Rough figures, taken from calculations and perturbed at random

When vanadium migration by the interstitial mechanism in SiO2 [P3221] (α-quartz, charge +2, unpaired electrons: 3) is calculated with approximate r2SCAN, the migration energy barrier along the [0 0 1] direction is 0.14 eV.

When the Cl_O-S_O pair in zincite (ZnO) is calculated with approximate HSE06, the binding energy (positive if they attract) (between neutral defects) is -0.4 eV.

We ran approximate HSE06 on migration of interstitial lanthanum in CdTe [F-43m] (zinc-blende, charge +3) (remark: The lowest form's or the saddle's largest moves, in the smaller cell and then in HSE06, add up to over 0.8 Å, so HSE06's value is less sure) and found that its hopping barrier for long-range diffusion (in all three dimensions) is 1.41 eV.

When a N_O substitution beside a Mg_Ti substitution in anatase TiO2 is calculated with approximate HSE06, the neutral-state association energy is 2.81 eV.

When Ti on interstitial sites carrying total charge +2 in SiC (4H, unpaired electrons: 2) is calculated with approximate r2SCAN, the activation energy for migration (within the (0 0 1) plane) is 2.68 eV.

We ran approximate r2SCAN on Sb atom at an interstitial site carrying total charge +3 in bixbyite In2O3 (remark: In r2SCAN a form with the displaced host atom further from the guest, or the host further rearranged, lies up to 0.4 eV below the lowest compact form) and found that its hopping barrier for long-range diffusion (in all three dimensions) is 1.19 eV.

We ran approximate HSE06 on Hf at a site normally held by Al in the first coordination shell of Si on the Al sublattice in theta-Al2O3 and found that its neutral-state association energy is 1.04 eV.

When a single Ta atom replacing Hf and La occupying one Zr site side by side in Hf0.5Zr0.5O2 in hafnia's polar orthorhombic form, with Hf and Zr in alternate (001) planes is calculated with approximate HSE06, the fixed-charge binding energy for La_Zr(0) + Ta_Hf(+1) → La_Zr–Ta_Hf(+1) is -0.2 eV.

When Be on Ga's site next to Ge on Ga's site in β-Ga2O3 is calculated with approximate HSE06, the thermodynamic charge transition level (+1/0) from the valence band is 0.95 eV.

We ran approximate HSE06 on Te occupying one Si site immediately neighbouring In substituting for Si in silicon and found that its +1/0 thermodynamic level below the CBM is -0.23 eV.

When a H_i interstitial beside a vacant Ga site in InGaZnO4 [P2/m] (an ordered alloy) is calculated with approximate HSE06 (remark: the host may rearrange around v_Ga–H_i(+1); the host may rearrange around v_Ga(0); v_Ga can rearrange into a lower defect), the association energy for v_Ga(0) + H_i(+1) → v_Ga–H_i(+1) is 1.71 eV.

When Co on Ta moving with a neighbouring V_Ta in Ta [Im-3m] (bcc) is calculated with approximate r2SCAN, the kinetic barrier to long-range diffusion (in all three dimensions) is 1.89 eV.

We ran approximate r2SCAN on the Ca interstitial [+2] in Cu2O (cuprite) and found that its migration barrier (in all three dimensions) is 0.08 eV.

We ran approximate HSE06 on a vacant oxygen site beside an oxygen vacancy in cubic Y2O3 [Ia-3] and found that its defect-pair binding energy for v_O(+1) + v_O(+2) → v_O–v_O(+3) is -0.48 eV.

When the Ca interstitial in the +2 charge state in zinc-blende InP is calculated with approximate r2SCAN, the energy barrier for diffusion (excluding formation) (in all three dimensions) is 1.21 eV.

When Y occupying one Hf site next to Ta at a site normally held by Hf in polar orthorhombic HfO2 is calculated with approximate HSE06, the pair binding energy at total charge -1 is 0.06 eV.

When a N vacancy beside S at a N site in c-BN is calculated with approximate HSE06 (remark: S_N–v_N can rearrange into a lower defect; at or just beyond a band edge in HSE06), the +3/+2 charge-state transition energy above the VBM is -0.31 eV.

We ran approximate r2SCAN on diffusing C interstitials with charge -2 in wurtzite AlN (remark: In r2SCAN a form with the displaced host atom further from the guest, or the host further rearranged, lies up to 0.1 eV below the lowest compact form) and found that its diffusion barrier (in all three dimensions) is 1.85 eV.

When a complex of Mg replacing a Ti atom and a Mg atom occupying a Ti site in antiferrodistortive SrTiO3 is calculated with approximate HSE06 (remark: sensitive to the host's soft mode; the perfect host can distort, which the reference lacks; the host may rearrange around Mg_Ti–Mg_Ti(-2)), the transition level above valence band (-2/-4) is 1.3 eV.

When the first-neighbour pair formed by substitutional Ca on the Ga site and one Ca atom in place of a host Ga atom in wurtzite GaN is calculated with approximate HSE06 (remark: the host may rearrange around Ca_Ga–Ca_Ga(+1)), the +1/-1 transition level relative to the CBM (downward) is 2.42 eV.

When the Hf interstitial [+2] in orthorhombic YF3 is calculated with approximate r2SCAN (remark: At the highest saddle the closed shell isn't the lowest electronic state), the rate-limiting migration barrier (along [0 1 0]) is 1 eV.

We ran approximate r2SCAN on migration of interstitial Ag in ZnSe [F-43m] (zinc-blende, charge +1) and found that its kinetic barrier to long-range diffusion (in all three dimensions) is 0.42 eV.

We ran approximate HSE06 on the 1NN complex of the Al-on-Mg substitution with the V_O defect in rock-salt MgO and found that its distance of the +3/+2 level below the conduction band is 4.36 eV.

We ran approximate HSE06 on a nearest-neighbor pair of Si substituting for Ga and a Mg_Ga substitution in 3C-GaP and found that its binding energy (positive if they attract) (between neutral defects) is 2.41 eV.

When In on Ge moving with a neighbouring V_Ge in charge state -5 in rutile GeO2 is calculated with approximate r2SCAN (remark: The guest and the vacancy have formal charges of one sign, so they may repel, and be kept together only by the definition), the migration barrier (along [1 -1 0]) is 2.5 eV.

We ran approximate HSE06 on a nearest-neighbor pair of substitutional N on the O sublattice and a N_O substitution in zircon, ZrSiO4 and found that its pair binding energy at total charge -2 is -0.71 eV.

When a tellurium vacancy beside substitutional chlorine on the tellurium sublattice in zinc-blende ZnTe is calculated with approximate HSE06 (remark: Cl_Te–v_Te(0) can rearrange into a lower defect; the host may rearrange around Cl_Te–v_Te(0); v_Te can rearrange into a lower defect), the binding energy, neutral complex from neutral partners is 1.14 eV.

When the Sb_Sn substitutional defect in the first coordination shell of the Sn vacancy in rutile SnO2 is calculated with approximate HSE06 (remark: the host may rearrange around Sb_Sn–v_Sn(0); Sb_Sn–v_Sn can rearrange into a lower defect; v_Sn(0) can rearrange into a lower defect; the host may rearrange around v_Sn(0); v_Sn can rearrange into a lower defect), the E_B (neutral) is 1.76 eV.

When Nb occupying one Mo site directly beside the V_Mo defect in molybdenite (MoS2) [P63/mmc] is calculated with approximate HSE06, the 0/-1 level relative to the VBM is -0.32 eV.

We ran approximate HSE06 on the Mg_Zr-F_i pair in monoclinic ZrO2 (remark: Mg_Zr–F_i(-1) can rearrange into a lower defect; Mg_Zr–F_i can rearrange into a lower defect; the host may rearrange around Mg_Zr(+2); F_i(+1) can rearrange into a lower defect; F_i can rearrange into a lower defect) and found that its binding energy (positive if they attract) (Fermi level at the host's own trapped hole's level) is -0.37 eV.

When interstitial Mg diffusion in GaSb [F-43m] (zinc-blende, charge +2) is calculated with approximate r2SCAN, the activation energy for migration (in all three dimensions) is 0.08 eV.

When the N-on-O substitution next to Si at a site normally held by Hf in hafnon (HfSiO4) is calculated with approximate HSE06, the ε(+3/+1) − E_V is 1.71 eV.